Calculated results with some random noise added

crystal & space group & system & functional & remark & result \\
\hline
HfSiO4 & - & diffusing Zn interstitials [0], zircon-type & approximate r2SCAN & - & migration barrier (along [0 0 1]) 0.46 eV \\
SnO2 & - & Fe_i(+3), rutile, unpaired electrons: 5 & approximate HSE06 & - & kinetic barrier to long-range diffusion (along [0 0 1]) 0.53 eV \\
BN & - & Na atom at an interstitial site in the +1 charge state, hexagonal & approximate r2SCAN & - & migration barrier (within the (0 0 1) plane) 0.64 eV \\
AlAs & - & Ru on interstitial sites in the +2 charge state, zinc-blende & approximate r2SCAN & At the highest saddle the closed shell isn't the lowest electronic state; If the spin changes on the way, to 2 unpaired electrons, the barrier in r2SCAN in the smaller cell could be as low as 2.23 eV; If the spin changes on the way, to 4 unpaired electrons, the barrier in r2SCAN could be as low as 2.14 eV; If the spin changes on the way, to 4 unpaired electrons, the barrier in HSE06 could be as low as 2.14 eV & migration energy (in all three dimensions) 2.45 eV \\
fcc Ag & - & mobile interstitial O & approximate r2SCAN & - & kinetic barrier to long-range diffusion (in all three dimensions) 0.47 eV \\
Y2O3 & - & Ag_i^+1, bixbyite & approximate HSE06 & - & diffusion barrier (in all three dimensions) 0.4 eV \\
rock-salt MgO & - & interstitial P atoms carrying total charge -1 & approximate r2SCAN & - & migration barrier (in all three dimensions) 1.55 eV \\
La2O3 & - & mobile interstitial Au in the +1 charge state, hexagonal & approximate r2SCAN & - & migration barrier (within the (0 0 1) plane) 0.52 eV \\
MoS2 & P63/mmc & K_i, q = +1, bulk 2H & approximate r2SCAN & r2SCAN's barrier changed by -0.35 eV from the smaller supercell to the larger, so it may not be converged in the cell's size & rate-limiting migration barrier (within the (0 0 1) plane) 1.71 eV \\
WSe2 & P63/mmc & diffusing N interstitials [0], bulk 2H, unpaired electrons: 1 & approximate r2SCAN & - & rate-limiting migration barrier (within the (0 0 1) plane) 2.01 eV \\
SiC & F-43m & Mn migration by the interstitial mechanism, 3C, charge +1 & approximate r2SCAN & At the highest saddle the closed shell isn't the lowest electronic state; If the spin changes on the way, to 4 unpaired electrons, the barrier in r2SCAN could be as low as 2.45 eV; If the spin changes on the way, to 4 unpaired electrons, the barrier in HSE06 could be as low as 2.24 eV; If the spin changes on the way, to 2 unpaired electrons, the barrier in r2SCAN in the smaller cell could be as low as 3.25 eV & migration barrier (in all three dimensions) 4.07 eV \\
WS2 & P63/mmc & 0 state of interstitial Mn atoms, bulk 2H, unpaired electrons: 3 & approximate r2SCAN & In r2SCAN, at the highest saddle, 1.0 electrons are in levels that lie above the host's conduction edge or under 0.15 eV below it, so they may be the host's, and the defect may not hold this charge there & migration enthalpy (within the (0 0 1) plane) 0.42 eV \\